At the ML-DFT-r2SCAN level, the (1 0 0) face of columbite-type nickel(II) niobate (from the bulk band edges) shows a valence band maximum below the vacuum level of 6.5 eV.
According to ML-r2SCAN with HSE06 band edges, Si on Sb's site in Ti2FePtSb2 (space group I-42d) (remark: further charges may be stable) has a (−/0) CTL above the VBM of 0.1 eV.
At the ML-DFT-r2SCAN level, Cu₁₀Ni₄Ag₇Pt₆ (space group P3̄m1) shows a G-modulus of 53 GPa.
According to ML-DFT-HSE06, C₂H₂Cl₂Cu₂P₃ (space group I4/m) has a predicted band-gap energy of 2.1 eV.